# A fitted model's guesses for possibly hypothetical materials

Zr3Au on c-BN(110) was studied in ML-r²SCAN with HSE06 band edges (remark: this method failed a lab check), where its E$_c$ − E$_F$ at the interface equals 3.12 eV. Within ML-r²SCAN with HSE06 band edges, the Ta$_2$B/GaAs(100) metal-semiconductor junction (remark: this method failed a lab check) is found to have an E$_c$ − E$_F$ at the interface of 0.57 eV. Within ML-r²SCAN with HSE06 band edges, the Ni$_3$Si/AlSb(001) metal-semiconductor junction (remark: this method failed a lab check) is found to have an E$_c$ − E$_F$ at the interface of 0.98 eV. Within ML-r²SCAN with HSE06 band edges, Ti3AlC2 on 4H-SiC(000-1) (remark: this method failed a lab check) is found to have an E$_c$ − E$_F$ at the interface of 0.49 eV. Within ML-r²SCAN with HSE06 band edges, NbGe2 on Ge(110) (remark: this method failed a lab check) is found to have an E$_c$ − E$_F$ at the interface of 0.58 eV. Within ML-r²SCAN with HSE06 band edges, the ScAu/SiGe(100) metal-semiconductor junction (remark: this method failed a lab check) is found to have an E$_c$ − E$_F$ at the interface of 0.30 eV. the NiP/AlN(0001) metal-semiconductor junction was studied in ML-r²SCAN with HSE06 band edges (remark: this method failed a lab check), where its E$_c$ − E$_F$ at the interface equals 2.43 eV. the VNi$_2$Ga/3C-SiC(110) metal-semiconductor junction was studied in ML-r²SCAN with HSE06 band edges (remark: this method failed a lab check), where its E$_c$ − E$_F$ at the interface equals 0.55 eV. Within ML-r²SCAN with HSE06 band edges, V3Pd on 6H-SiC(000-1) (remark: this method failed a lab check) is found to have an E$_c$ − E$_F$ at the interface of 1.04 eV. Within ML-r²SCAN with HSE06 band edges, the LaSi$_2$/H-terminated diamond(100) metal-semiconductor junction (remark: this method failed a lab check) is found to have an E$_c$ − E$_F$ at the interface of 3.44 eV. the La$_5$Si$_3$/4H-SiC(000$\bar{1}$) metal-semiconductor junction was studied in ML-r²SCAN with HSE06 band edges (remark: this method failed a lab check), where its E$_c$ − E$_F$ at the interface equals 2.05 eV. NiSb2 on ZnTe(001) was studied in ML-r²SCAN with HSE06 band edges (remark: this method failed a lab check), where its E$_c$ − E$_F$ at the interface equals 1.45 eV. Within ML-r²SCAN with HSE06 band edges, the VIr/ZnO(10$\bar{1}$0) metal-semiconductor junction (remark: this method failed a lab check) is found to have an E$_c$ − E$_F$ at the interface of -0.11 eV. Mo2N on AlGaN2(0001) was studied in ML-r²SCAN with HSE06 band edges (remark: this method failed a lab check), where its E$_c$ − E$_F$ at the interface equals 1.81 eV. Within ML-r²SCAN with HSE06 band edges, Au5Sn on 6H-SiC(0001) (remark: this method failed a lab check) is found to have an E$_c$ − E$_F$ at the interface of 1.26 eV. the TiC/β-Ga$_2$O$_3$($\bar{2}$01) metal-semiconductor junction was studied in ML-r²SCAN with HSE06 band edges (remark: this method failed a lab check), where its E$_c$ − E$_F$ at the interface equals -0.31 eV.